Surrogate-model predictions

crystal & theory & remark & result \\
\hline
P21/m TaS3(10-1) on P-3m1 SiTe2(0001) & surrogate r2SCAN+rVV10 & - & work of separation per unit area 0.2 J m⁻² \\
TiAlN2(001) [rock salt (100)]/NbO(110) & surrogate r2SCAN+rVV10 & - & work of separation per unit area 2.1 J m⁻² \\
Ti(0001)–Li2O(111) interface & surrogate r2SCAN+rVV10 & this method failed a lab check: a work of adhesion's change between two substrates & interface separation energy 1.1 J m⁻² \\
Pt2B(0001)/SiTe2(0001) & surrogate r2SCAN+rVV10 & - & work of separation per unit area 1.5 J m⁻² \\
NbSe2(0001)/Be(0001) & surrogate r2SCAN+rVV10 & - & work of separation per unit area 0.7 J m⁻² \\
Pnma Ni2Si(001) on Pm-3m RuAl(100) & surrogate r2SCAN+rVV10 & - & work of separation per unit area 5.2 J m⁻² \\
TbHg(110)/ZnCl2(010) & surrogate r2SCAN+rVV10 & this method failed a lab check: work of separation & work of separation per unit area 1.5 J m⁻² \\
Pt3Si(110)/SnO2(101) & surrogate r2SCAN+rVV10 & this method failed a lab check: work of separation & work of separation per unit area 2.4 J m⁻² \\
P63/mmc Ru(10-11) on I4122 CdAs2(100) & surrogate r2SCAN+rVV10 & this method failed a lab check: work of separation & work of separation per unit area 2.5 J m⁻² \\
I4/mcm Ir3Si(110) on P4/nmm InBi(001) & surrogate r2SCAN+rVV10 & - & work of separation per unit area 2.6 J m⁻² \\
Ta(100)/PrOCl(001) & surrogate r2SCAN+rVV10 & this method failed a lab check: work of separation & work of separation per unit area 0.7 J m⁻² \\
Ag(001) on ZnO(11−20) (wurtzite structure) & surrogate r2SCAN+rVV10 & this method failed a lab check: a work of adhesion's change between two substrates & interface separation energy 1 J m⁻² \\
ErMg(110)/Ti3Ge(110) & surrogate r2SCAN+rVV10 & - & work of separation per unit area 2.5 J m⁻² \\
CuCl(110)/RuP2(010) & surrogate r2SCAN+rVV10 & - & work of separation per unit area 1.4 J m⁻² \\
P63/mmc Ti2AlN(0001) on P6/mmm TiB2(10-11) & surrogate r2SCAN+rVV10 & - & work of separation per unit area 4.7 J m⁻² \\
CuZn(110)–PdSi(111) interface & surrogate r2SCAN+rVV10 & this method has passed no lab check, and failed one on pairs that react & interface separation energy 2.4 J m⁻² \\